Estimates for ideal, clean interfaces

- cubic MgRh<sub>2</sub>O<sub>4</sub> (110) covered by tetragonal AlInAs<sub>2</sub> (100) [zincblende (110)]: estimated r2SCAN+rVV10 W<sub>sep</sub> 2.9 J/m^2
- R-3m RbLaSe2(10-14) on Pnnm PtO2(010): estimated r2SCAN+rVV10 W<sub>sep</sub> 1.3 J/m^2
- Pm-3m HoTl(110) on Pm-3m YbHg(111): estimated r2SCAN+rVV10 W<sub>sep</sub> 1.82 J/m^2
- 4H SiC (11-20) covered by tetragonal BiOF (001): estimated r2SCAN+rVV10 W<sub>sep</sub> 1.99 J/m^2